# Neural-network predictions for real and hypothetical materials

* YAu on O-terminated diamond(001): ML-r²SCAN with HSE06 band edges (remark: this method failed a lab check) electron barrier height 4.2 eV
* Se in Ag at 550 K: ML-r²SCAN ΔG_seg at grain boundaries -0.3 eV
* Hf3Pb on amorphous HfSiO4: ML-r²SCAN (remark: a learned potential made the glass; this method failed a lab check) Φm,eff 4.0 eV
* ErV3O9 (space group P21/m), erbium vacancy hopping, ion charge: 3, path: the easiest: ML-HSE06 on a learned potential's paths activation barrier for hopping 2.6 eV
* cubic LaRh2(100)/cubic BP(100) interface: ML-r²SCAN+rVV10 (remark: this method failed a lab check) work per unit area to separate the interface into two free surfaces 3.7 J m⁻²
* K2BaYSe3Br (space group P-1): ML-r²SCAN ΔEf -2.0 eV/atom
* Li7InCl8 (space group P4/mmm): ML-HSE06 estimated bandgap 3.3 eV
* ScP5O14 (space group Pnma): ML-HSE06 ε_inf 2.4
* Cd2FeTaO6 (space group R3), at 300 K: ML-r²SCAN+U lattice thermal conductivity without isotope scattering 4 W/(m·K)
* Al3Sc(111)–diamond-type C(110) interface: ML-r²SCAN+rVV10 (remark: this method failed a lab check) reversible work per unit area to separate the interface into two free surfaces 4.1 J m⁻²
* interface of Al0.4375Ga0.5625As with Hg0.4375Zn0.5625S0.4375Se0.4375Te0.125 on GaAs(001): ML-HSE06 + spin-orbit coupling (remark: this method failed a lab check) CBM of the second layer relative to the first layer -1.1 eV
* Cr3Co2N (space group P4132), nitrogen vacancy hopping, path: the easiest: ML-r²SCAN on a learned potential's paths activation barrier for hopping 2.4 eV